Rough figures, taken from calculations and perturbed at random.

Density functional theory with approximate HSE06 + SOC puts the barrier height for holes going from Zn<sub>0.5625</sub>Cd<sub>0.4375</sub>S to Ge for Zn0.5625Cd0.4375S/Ge on Ge(110) at -2.2 eV.
The approximate HSE06 + SOC number for the barrier height for holes going from MgSe<sub>0.875</sub>Te<sub>0.125</sub> to InAs of the MgSe<sub>0.875</sub>Te<sub>0.125</sub>/InAs heterojunction, pseudomorphic on InAs(110) is -1.29 eV.
For the β-Al<sub>0.25</sub>Ga<sub>1.75</sub>O<sub>3</sub>/β-AlGaO<sub>3</sub> heterojunction, pseudomorphic on β-Ga<sub>2</sub>O<sub>3</sub>(010) (remark: this method failed a lab check: barrier for holes), approximate dielectric-dependent hybrid + SOC gives the barrier height for holes going from β-Al<sub>0.25</sub>Ga<sub>1.75</sub>O<sub>3</sub> to β-AlGaO<sub>3</sub> as about 0.09 eV.
With exchange and correlation described by approximate HSE06 + SOC, the barrier height for holes going from In<sub>0.5625</sub>Al<sub>0.4375</sub>P to In<sub>0.3125</sub>Ga<sub>0.6875</sub>As<sub>0.8125</sub>P<sub>0.1875</sub> for the In<sub>0.5625</sub>Al<sub>0.4375</sub>P/In<sub>0.3125</sub>Ga<sub>0.6875</sub>As<sub>0.8125</sub>P<sub>0.1875</sub> heterojunction, pseudomorphic on InP(001) is about -0.77 eV.
In approximate HSE06 + SOC, the barrier height for holes going from AlN to Al<sub>0.875</sub>Ga<sub>0.125</sub>N associated with the AlN/Al<sub>0.875</sub>Ga<sub>0.125</sub>N heterojunction, pseudomorphic on GaN(0001) (remark: this method failed a lab check: barrier for holes) is about -0.1 eV.
With approximate dielectric-dependent hybrid + SOC, the barrier height for holes going from β-Al<sub>0.75</sub>In<sub>0.5</sub>Ga<sub>0.75</sub>O<sub>3</sub> to β-In<sub>0.5</sub>Ga<sub>1.5</sub>O<sub>3</sub> for the β-Al<sub>0.75</sub>In<sub>0.5</sub>Ga<sub>0.75</sub>O<sub>3</sub>/β-In<sub>0.5</sub>Ga<sub>1.5</sub>O<sub>3</sub> heterojunction, pseudomorphic on β-Al<sub>0.75</sub>In<sub>0.5</sub>Ga<sub>0.75</sub>O<sub>3</sub>(001) (remark: this method failed a lab check: barrier for holes) is about -0.22 eV.
The approximate HSE06 + SOC number for the barrier height for holes going from In<sub>0.0625</sub>Ga<sub>0.9375</sub>N to In<sub>0.25</sub>Al<sub>0.4375</sub>Ga<sub>0.3125</sub>N of the In<sub>0.0625</sub>Ga<sub>0.9375</sub>N/In<sub>0.25</sub>Al<sub>0.4375</sub>Ga<sub>0.3125</sub>N heterojunction, pseudomorphic on In<sub>0.0625</sub>Ga<sub>0.9375</sub>N(0001) (remark: this method failed a lab check: barrier for holes) is 0.0 eV.
Approximate HSE06 + SOC predicts the barrier height for holes going from In<sub>0.625</sub>Ga<sub>0.375</sub>As to In<sub>0.9375</sub>Ga<sub>0.0625</sub>P for the In<sub>0.625</sub>Ga<sub>0.375</sub>As/In<sub>0.9375</sub>Ga<sub>0.0625</sub>P heterojunction, pseudomorphic on InP(001) to be 0.57 eV.
Approximate HSE06 + SOC | the AlSb/In<sub>0.75</sub>Al<sub>0.25</sub>As<sub>0.75</sub>Sb<sub>0.25</sub> heterojunction, pseudomorphic on GaSb(110) | barrier height for holes going from AlSb to In<sub>0.75</sub>Al<sub>0.25</sub>As<sub>0.75</sub>Sb<sub>0.25</sub> | about 0.21 eV
According to approximate HSE06 + SOC, the barrier height for holes going from In<sub>0.625</sub>Al<sub>0.375</sub>As to In<sub>0.875</sub>Ga<sub>0.125</sub>P for the In<sub>0.625</sub>Al<sub>0.375</sub>As/In<sub>0.875</sub>Ga<sub>0.125</sub>P heterojunction, pseudomorphic on InP(001) equals about 0.4 eV.
In the case of the MgSe<sub>0.625</sub>Te<sub>0.375</sub>/AlSb heterojunction, pseudomorphic on InAs(110), the barrier height for holes going from MgSe<sub>0.625</sub>Te<sub>0.375</sub> to AlSb from approximate HSE06 + SOC is about -1.89 eV.
Method: approximate HSE06 + SOC; property: barrier height for holes going from AlSb to CdSe; structure: AlSb/CdSe on GaSb(110); value: about 1.08 eV.
Checked the approximate HSE06 + SOC barrier height for holes going from AlP<sub>0.4375</sub>Sb<sub>0.5625</sub> to GaP<sub>0.4375</sub>Sb<sub>0.5625</sub> for AlP0.4375Sb0.5625/GaP0.4375Sb0.5625 on In0.625Al0.375P(001) and got -0.5 eV.
